Rough figures, taken from calculations and perturbed at random.

As for the Ca(Zr)–N(O) pair in baddeleyite (ZrO2) (remark: the host may rearrange around Ca_Zr–N_O(0)), the transition level above valence band (+1/0) with approximate HSE comes out at about 1.64 eV.
With the approximate PBE0 functional, the transition level above valence band (-3/-4) for the Ta(Hf)–N(i) pair in baddeleyite-type HfO2 (remark: Ta_Hf–N_i can rearrange into a lower defect) works out to about 6.05 eV.
Approximate r²SCAN transition level above valence band (+5/+3) for the S(O)–Li(i) pair in monoclinic HfO2 (No. 14) (remark: S_O–Li_i(+5) may not be converged; a level of S_O–Li_i may be missing): 0.11 eV.
Here the transition level above valence band (0/-1) for the Al(Hf)–Ba(Hf) pair in monoclinic HfO2 (No. 14) (remark: the host may rearrange around Al_Hf–Ba_Hf(0); the host may rearrange around Al_Hf–Ba_Hf(-1)) is given by approximate HSE as 1.4 eV.
Density functional theory with approximate HSE puts the transition level above valence band (0/-1) for Hf on Zr's site next to a vacancy of Zr in monoclinic ZrO2 (P21/c) (remark: the host may rearrange around Hf_Zr–v_Zr(0); the host may rearrange around Hf_Zr–v_Zr(-1); Hf_Zr–v_Zr can rearrange into a lower defect) at 2.43 eV.
Result for Li on Ga's site next to a vacancy of O in β-Ga2O3 (C2/m), approximate HSE level, transition level above valence band (+1/0): about 0.87 eV.
The approximate PBE0 value of the transition level above valence band (0/-2) for C on N's site next to C on N's site in β-Si3N4 (P63/m) is about 4.0 eV.
The approximate HSE prediction for the transition level above valence band (+3/+1) of the C(O)–W(In) pair in c-In2O3 (remark: a level of C_O–W_In may be missing) is 1.9 eV.
In this work, the transition level above valence band (+3/+2) for Si on Sc's site next to Si on Sc's site in cubic Sc2O3 (Ia-3) at the approximate r²SCAN level is 0.0 eV.
